# Estimates from a network trained on simulations for possibly hypothetical materials (not first-principles results)

- TaOI2Br (space group P42/mnm), (110) surface: ML-r2SCAN ionisation energy 6.28 eV
- AuCuRb4P2 (space group C2/m), (100) surface: ML-r2SCAN+rVV10 ionisation energy 1.39 eV
- BaGe3Se4 (space group R-3m), (01-18) surface: ML-r2SCAN+rVV10 ionisation energy 4.14 eV
- V2Fe2O7 (space group C2), (001) surface: ML-r2SCAN+U+rVV10 ionisation energy 5.67 eV
- GaBiAg2O4 (space group C2/m), (120) surface: ML-r2SCAN ionisation energy 4.96 eV
- Sr3LiAsIr3O12 (space group Pnma), (100) surface: ML-r2SCAN ionisation energy 4.45 eV
- RbKGeO3 (space group Pna21), (010) surface: ML-r2SCAN ionisation energy 3.59 eV
- SnZnN2 (space group R-3m), (10-14) surface: ML-r2SCAN ionisation energy 4.69 eV
- CSeO3 (space group P21/m), (001) surface: ML-r2SCAN+rVV10 ionisation energy 6.95 eV
- La5Pr5Dy6O24 (space group P1), (001) surface: ML-r2SCAN (remark: 4f levels left out) ionisation energy 4.67 eV
- Ba3Nb2O8 (space group C2/m), (100) surface: ML-r2SCAN ionisation energy 5.20 eV
- Cd2Be2S3Se (space group Cm), (010) surface: ML-r2SCAN+rVV10 ionisation energy 6.33 eV